Estimates from a network trained on simulations for possibly hypothetical materials:

## Ti2Fe2Si2C in C2/m
ML-r²SCAN results
remark: probably metallic, and in good metals electrons carry most of the heat
minimum lattice thermal conductivity: 1.76 W m-1 K-1

## Ca4Pd3Cu in P-3
ML-r²SCAN results
remark: probably metallic, and in good metals electrons carry most of the heat
minimum lattice thermal conductivity: 0.569 W m-1 K-1

## Zr3Te2Se2 in C2/m
ML-r²SCAN results
remark: probably metallic, and in good metals electrons carry most of the heat
minimum lattice thermal conductivity: 0.587 W m-1 K-1

## NiZn3 in I4/m
ML-r²SCAN results
remark: probably metallic, and in good metals electrons carry most of the heat
minimum lattice thermal conductivity: 0.98 W m-1 K-1

## MgGaAlON2 in P1
ML-r²SCAN results
minimum lattice thermal conductivity: 2.03 W m-1 K-1

## PdTeSe4 in C2/m
ML-r²SCAN+rVV10 results
remark: probably metallic, and in good metals electrons carry most of the heat
minimum lattice thermal conductivity: 0.415 W m-1 K-1

## Ba12Si2Sn8Pd9Au3 in Pmm2
ML-r²SCAN results
remark: probably metallic, and in good metals electrons carry most of the heat
minimum lattice thermal conductivity: 0.372 W m-1 K-1

## GaAlBa2 in I41/a
ML-r²SCAN+rVV10 results
remark: probably metallic, and in good metals electrons carry most of the heat
minimum lattice thermal conductivity: 0.349 W m-1 K-1

## Mg3TeSeS in P1
ML-r²SCAN results
minimum lattice thermal conductivity: 0.565 W m-1 K-1

## LaMg2Ni in Cmcm
ML-r²SCAN results
remark: probably metallic, and in good metals electrons carry most of the heat
minimum lattice thermal conductivity: 0.624 W m-1 K-1

## Ta6ZnMn5 in Cmmm
ML-r²SCAN results
remark: probably metallic, and in good metals electrons carry most of the heat
minimum lattice thermal conductivity: 1.01 W m-1 K-1

## BaRhGe2 in Cmcm
ML-r²SCAN results
remark: probably metallic, and in good metals electrons carry most of the heat
minimum lattice thermal conductivity: 0.554 W m-1 K-1

## Ta7Ge in Fm-3m
ML-r²SCAN results
remark: probably metallic, and in good metals electrons carry most of the heat
minimum lattice thermal conductivity: 0.682 W m-1 K-1

## LaCu3 in Imm2
ML-r²SCAN results
remark: probably metallic, and in good metals electrons carry most of the heat
minimum lattice thermal conductivity: 0.558 W m-1 K-1

## HfGaAl4 in I4_1/amd
ML-r²SCAN results
remark: probably metallic, and in good metals electrons carry most of the heat
minimum lattice thermal conductivity: 0.96 W m-1 K-1

## Cd3BeSe4 in P-43m
ML-r²SCAN+rVV10 results
minimum lattice thermal conductivity: 0.501 W m-1 K-1

## K4Sc3Si3O12Cl in P-43n
ML-r²SCAN results
minimum lattice thermal conductivity: 1.15 W m-1 K-1

## Ca2HfS4 in Cmmm
ML-r²SCAN results
minimum lattice thermal conductivity: 0.748 W m-1 K-1

## NaPdAsS4 in I4/mcm
ML-r²SCAN results
minimum lattice thermal conductivity: 0.493 W m-1 K-1

## BaVO3F in P-1
ML-r²SCAN results
minimum lattice thermal conductivity: 0.85 W m-1 K-1

## FeTl2ScBr6 in P1
ML-r²SCAN+U results
minimum lattice thermal conductivity: 0.279 W m-1 K-1

## Hf2Ti9Mn16In4 in R3m
ML-r²SCAN results
remark: probably metallic, and in good metals electrons carry most of the heat
minimum lattice thermal conductivity: 0.92 W m-1 K-1

## La3Pt7Zn2 in R-3m
ML-r²SCAN results
remark: probably metallic, and in good metals electrons carry most of the heat
minimum lattice thermal conductivity: 0.641 W m-1 K-1

## Sc4SiB4S in P-6m2
ML-r²SCAN results
remark: probably metallic, and in good metals electrons carry most of the heat
minimum lattice thermal conductivity: 2.04 W m-1 K-1